compound  symmetry  system  functional  remark  result
PbCd2TiO6  R3, no. 146  (10-11) surface plane, from the bulk band edges  ML-DFT-r2SCAN  -  ionization potential 6.53 eV
Mn2VSe4  C2/m, no. 12  (10-1) surface plane  ML-r2SCAN+rVV10  -  surface energy 0.56 J/m²
V12Al3Sb  Pmmm, no. 47  -  ML-DFT-r2SCAN  -  estimated band gap 0.00 eV
cubic CdTe (110)/cubic LaSn3 (100) junction  -  -  ML-r2SCAN+rVV10  this method failed a lab check  work of separation 0.89 J/m²
MnRe5Ge6Te6  Cmm2  -  ML-DFT-r2SCAN  -  estimated band gap 0.25 eV
β-Ga2O3/β-Al1.25In0.5Ga0.25O3 interface on β-AlIn0.25Ga0.75O3(001)  -  -  an ML model of a dielectric-dependent hybrid + SOC  this method failed a lab check  electron barrier from the first layer into the second 0.42 eV
Te7Mo8AsSe16O16  C2/m, no. 12  -  ML-vdW-DF-cx  -  estimated band gap 0.00 eV
Sc2V2MoO11  C2/m, no. 12  -  ML-r2SCAN+rVV10  -  mean electron mass 1.67 electron masses
amorphous SiO2/HfO2 stack with an oxide layer whose cations are 75% barium and 25% gallium  -  -  ML-DFT-r2SCAN  a learned potential made the glass; this method failed a lab check; the HfO2 is largely crystalline  threshold shift -1.064 V
amorphous Si21.5Sr13Y3.8O61.7  -  -  ML-DFT-r2SCAN  a learned potential made the glass  formation energy -3.18 eV/atom
Cu2CdGeSeS3  Cm  -  ML-DFT-r2SCAN  -  mean electron mass 0.126 electron masses
NaLiO  Pn-3m, no. 224  -  ML-DFT-r2SCAN  -  mean linear thermal expansion at 300 K 27.3 ppm/K